Estimated by a model fitted to DFT

| formula | functional | remark | work of separation W_sep [J/m2] |
|---|---|---|---|
| cubic AlAs (110)/tetragonal Bi2O2Te (103) stack | ML-predicted r2SCAN+rVV10 | - | 1.11 |
| P63/mmc V2GaC(0001) on R-3c Al2O3(01-12) | ML-predicted r2SCAN+rVV10 | this method failed a lab check: work of separation | 2.36 |
| cubic HfMo2 (111)/hexagonal ZrTe (10-11) stack | ML-predicted r2SCAN+rVV10 | - | 3.4 |
| I4/mmm WSi2(001) on P4/mmm FePt(101) | ML-predicted r2SCAN+rVV10 | - | 3.77 |